Estimated by a model fitted to DFT

PrCd(100) (Pm-3m)/KMgF3(100) (Pm-3m) junction | surrogate r2SCAN+rVV10 (remark: this method failed a lab check: work of separation) | work of interfacial separation 1.13 J m⁻²
TaSi2(10-10) (P6422)/SrHg(110) (Pm-3m) junction | surrogate r2SCAN+rVV10 | work of interfacial separation 2.05 J m⁻²
CuAlSe2(110) (I-42d)/Sr2Nb2O7(010) (Cmc21) junction | surrogate r2SCAN+rVV10 | work of interfacial separation 0.97 J m⁻²
Ir(111) (Fm-3m)/PbTe(110) (Fm-3m) junction | surrogate r2SCAN+rVV10 (remark: this method failed a lab check: work of separation) | work of interfacial separation 1.58 J m⁻²
TbHg(111) (Pm-3m)/Co(111) (Fm-3m) junction | surrogate r2SCAN+rVV10 | work of interfacial separation 3.11 J m⁻²
P63/mmc TaS2(0001) on Pnma YCuS2(001) | surrogate r2SCAN+rVV10 (remark: this method failed a lab check: work of separation) | work of interfacial separation 0.33 J m⁻²
Fd-3m MgCu2(110) on P63mc CdSe(11-20) | surrogate r2SCAN+rVV10 (remark: this method failed a lab check: work of separation) | work of interfacial separation 1.38 J m⁻²
Fm-3m Au(110) on P63/mmc Ti2InN(0001) | surrogate r2SCAN+rVV10 | work of interfacial separation 4.03 J m⁻²